Surrogate-model predictions for materials that may not exist (not simulated directly):

When amorphous Sc0.9Ti0.1O1.55 on SiGe3 is calculated with ML-r2SCAN with hybrid band edges (remark: a learned potential made the glass; this method failed a lab check), the electron barrier height is 2.0 eV.
When amorphous Hf0.6Si0.4O1.71N0.19 on GaN is calculated with ML-r2SCAN with hybrid band edges (remark: a learned potential made the glass; this method failed a lab check), the electron barrier height is 2.4 eV.
We ran ML-r2SCAN with hybrid band edges on a Si0.7Ti0.3O2/GaN gate stack (remark: a learned potential made the glass; this method failed a lab check) and found that its electron barrier height is 2.1 eV.
When a Ti0.8Al0.2O1.9/AlGaAs2 gate stack is calculated with ML-r2SCAN with hybrid band edges (remark: a learned potential made the glass; this method failed a lab check), the electron barrier height is 0.0 eV.
When amorphous TiO2 on SiGe is calculated with ML-r2SCAN with hybrid band edges (remark: a learned potential made the glass; this method failed a lab check), the electron barrier height is 0.4 eV.
We ran ML-r2SCAN with hybrid band edges on a Si0.7Sr0.3O1.7/4H-SiC gate stack (remark: a learned potential made the glass; this method failed a lab check) and found that its electron barrier height is 2.1 eV.
When a Pr0.7Er0.3O1.5/GaN gate stack is calculated with ML-r2SCAN with hybrid band edges (remark: a learned potential made the glass; this method failed a lab check; 4f levels left out), the electron barrier height is 1.4 eV.
We ran ML-r2SCAN with hybrid band edges on a Ga0.7Ti0.3O1.65/1L WS2 gate stack (remark: a learned potential made the glass; this method failed a lab check) and found that its electron barrier height is 0.6 eV.
When amorphous Sr0.8Al0.2O0.8N0.2 on GaN is calculated with ML-r2SCAN with hybrid band edges (remark: a learned potential made the glass; this method failed a lab check), the electron barrier height is 0.6 eV.
We ran ML-r2SCAN with hybrid band edges on a Tm0.8Y0.2O1.5/1L WSe2 gate stack (remark: a learned potential made the glass; this method failed a lab check; 4f levels left out) and found that its electron barrier height is 2.6 eV.
When a Hf0.9Y0.1O1.95/1L MoTe2 gate stack is calculated with ML-r2SCAN with hybrid band edges (remark: a learned potential made the glass; this method failed a lab check), the electron barrier height is 1.9 eV.
We ran ML-r2SCAN with hybrid band edges on a Sc0.7Ti0.3O1.2N0.3/GaN gate stack (remark: a learned potential made the glass; this method failed a lab check) and found that its electron barrier height is 0.9 eV.
We ran ML-r2SCAN with hybrid band edges on amorphous Y0.6Lu0.4O1.5 on GaN (remark: a learned potential made the glass; this method failed a lab check) and found that its electron barrier height is 1.3 eV.
When a Zr0.9Ba0.1O1.9/GaN gate stack is calculated with ML-r2SCAN with hybrid band edges (remark: a learned potential made the glass; this method failed a lab check), the electron barrier height is 1.5 eV.
When a Nb0.7Hf0.3O2.35/4H-SiC gate stack is calculated with ML-r2SCAN with hybrid band edges (remark: a learned potential made the glass; this method failed a lab check), the electron barrier height is -0.1 eV.
We ran ML-r2SCAN with hybrid band edges on a Ga0.8Zr0.2O1.6/4H-SiC gate stack (remark: a learned potential made the glass; this method failed a lab check) and found that its electron barrier height is -0.5 eV.
We ran ML-r2SCAN with hybrid band edges on amorphous La0.8Y0.2O1.09N0.27 on Si (remark: a learned potential made the glass; this method failed a lab check) and found that its electron barrier height is 1.0 eV.
When a Dy0.6Si0.4O1.7/InSb gate stack is calculated with ML-r2SCAN with hybrid band edges (remark: a learned potential made the glass; this method failed a lab check; 4f levels left out), the electron barrier height is 3.7 eV.
We ran ML-r2SCAN with hybrid band edges on amorphous Lu0.6Nb0.4O1.9 on 4H-SiC (remark: a learned potential made the glass; this method failed a lab check) and found that its electron barrier height is -0.1 eV.
We ran ML-r2SCAN with hybrid band edges on a Nb0.9Dy0.1O1.75N0.44/Ge gate stack (remark: a learned potential made the glass; this method failed a lab check; 4f levels left out) and found that its electron barrier height is 0.8 eV.
When an Al0.7Dy0.3O1.5/GaN gate stack is calculated with ML-r2SCAN with hybrid band edges (remark: a learned potential made the glass; this method failed a lab check; 4f levels left out), the electron barrier height is 2.2 eV.
When a La0.5Si0.5O1.5N0.17/InAs gate stack is calculated with ML-r2SCAN with hybrid band edges (remark: a learned potential made the glass; this method failed a lab check), the electron barrier height is 3.9 eV.
We ran ML-r2SCAN with hybrid band edges on a Si0.9Al0.1O1.95/1L WSe2 gate stack (remark: a learned potential made the glass; this method failed a lab check) and found that its electron barrier height is 2.2 eV.
We ran ML-r2SCAN with hybrid band edges on a Ga0.8Sn0.2O1.6/GaN gate stack (remark: a learned potential made the glass; this method failed a lab check) and found that its electron barrier height is -0.4 eV.
When a BLaO3/1L MoSe2 gate stack is calculated with ML-r2SCAN with hybrid band edges (remark: a learned potential made the glass; this method failed a lab check), the electron barrier height is 3.2 eV.
When amorphous Be2Al2O5 on monolayer WS2 is calculated with ML-r2SCAN with hybrid band edges (remark: a learned potential made the glass; this method failed a lab check), the electron barrier height is 2.6 eV.
When a Hf0.7Nb0.3O2.15/GaN gate stack is calculated with ML-r2SCAN with hybrid band edges (remark: a learned potential made the glass; this method failed a lab check), the electron barrier height is 1.2 eV.
We ran ML-r2SCAN with hybrid band edges on a Mg0.7Ti0.3O1.3/InGaAs2 gate stack (remark: a learned potential made the glass; this method failed a lab check) and found that its electron barrier height is 2.4 eV.
We ran ML-r2SCAN with hybrid band edges on a Hf0.5Sn0.5O1.22N0.52/Si gate stack (remark: a learned potential made the glass; this method failed a lab check) and found that its electron barrier height is -0.1 eV.
When a N0.6Zr0.4O1.7/Si3Ge gate stack is calculated with ML-r2SCAN with hybrid band edges (remark: a learned potential made the glass; this method failed a lab check), the electron barrier height is 1.1 eV.
When a Si0.8Be0.2O1.8/InAs gate stack is calculated with ML-r2SCAN with hybrid band edges (remark: a learned potential made the glass; this method failed a lab check), the electron barrier height is 5.1 eV.
We ran ML-r2SCAN with hybrid band edges on a Ta0.9Si0.1O2.45/1L WS2 gate stack (remark: a learned potential made the glass; this method failed a lab check) and found that its electron barrier height is 0.7 eV.